Surrogate-model predictions

crystal, symmetry, system, method, result
CuAu-I ordered In0.5Ga0.5As, #115, "Na-Ga pair (Na_Ga–Ga_As), an ordered alloy", ML-estimated HSE, "association energy (Ga_As⁺ + Na_Ga⁰ → (Ga_As-Na_Ga)⁺, positive = bound) 1.38 eV"
β-Ga2O3, C2/m, S on O's site next to interstitial O, ML-estimated HSE, "association energy (EF = Ev + Eg/2, positive = bound) 1.07 eV"
baddeleyite-type hafnium dioxide, -, Fe-Co pair (Fe_i–Co_i), ML-HSE, "association energy (neutral defects, positive = bound) 0.43 eV"
HfZrO4, Pc, "La on Zr's site next to Li on Hf's site, an ordered alloy", surrogate HSE, "association energy (Fermi level at the host's own trapped hole's level, positive = bound) 1.32 eV"
ceria (CeO2), Fm-3m, In on Ce's site next to Zr on Ce's site, estimated HSE, "association energy (In_Ce⁻ + Zr_Ce⁰ → (In_Ce-Zr_Ce)⁻, positive = bound) 0.23 eV"
C-type yttrium(III) oxide, -, Co-Sc pair (Co_i–Sc_Y), ML-estimated HSE, "association energy (Sc_Y⁻ + Co_i⁻ → (Sc_Y-Co_i)²⁻, positive = bound) 0.17 eV"
tetragonal strontium titanium oxide, -, Ni-Mo pair (Ni_Ti–Mo_Sr), ML-estimated HSE, "association energy (Mo_Sr⁺ + Ni_Ti²⁻ → (Mo_Sr-Ni_Ti)⁻, positive = bound) 0.22 eV"
α-quartz GeO2, P3121, P on Ge's site next to interstitial Cr, ML-predicted HSE, "association energy (P_Ge⁺ + Cr_i⁺ → (P_Ge-Cr_i)²⁺, positive = bound) -0.53 eV"